# Surrogate-model predictions for real and hypothetical materials

[ML-r²SCAN+rVV10] amorphous SiO2-B2O3-HfO2 (21.4 mol% HfO2 and 19 mol% B2O3, balance SiO2) (remark: a learned potential made the glass): dens. = 3.3 g cm⁻³
[ML-r²SCAN+rVV10] amorphous Ga2O3/WO3-doped ZnO (11.7 mol% Ga2O3 and 5.6 mol% WO3) (remark: a learned potential made the glass): dens. = 5.6 g cm⁻³
[ML-r²SCAN+rVV10] amorphous Ge54Se25Te21 (remark: a learned potential made the glass): dens. = 5.2 g cm⁻³
[ML-r²SCAN] amorphous Zr62P11Nb18B9 (remark: a learned potential made the glass): dens. = 6.6 g cm⁻³
[ML-r²SCAN+rVV10] amorphous TiO2-GeO2-BaO (25 mol% GeO2 and 5 mol% BaO, balance TiO2) (remark: a learned potential made the glass): dens. = 4.1 g cm⁻³
[ML-r²SCAN+rVV10] amorphous Y2O3-Ta2O5-HfO2-SrO (21.8 mol% HfO2, 14.3 mol% Ta2O5 and 10.1 mol% SrO, balance Y2O3) (remark: a learned potential made the glass): dens. = 6.3 g cm⁻³
[ML-r²SCAN+rVV10] amorphous Te82Bi13Ge5 (remark: a learned potential made the glass): dens. = 5.9 g cm⁻³
[ML-r²SCAN+rVV10] amorphous Si0.72Al0.28O0.56N0.87 (remark: a learned potential made the glass): dens. = 2.9 g cm⁻³
[ML-r²SCAN+rVV10] amorphous B79Se12Mg9 oxide (remark: a learned potential made the glass): dens. = 2.3 g cm⁻³
[ML-r²SCAN+rVV10] amorphous La0.95Y0.05O1.5 (remark: a learned potential made the glass): dens. = 6.1 g cm⁻³
[ML-r²SCAN+rVV10] amorphous Se38Ti36Ge26 (remark: a learned potential made the glass): dens. = 4.9 g cm⁻³
[ML-r²SCAN] amorphous Co82Ge18 (remark: a learned potential made the glass): dens. = 8.8 g cm⁻³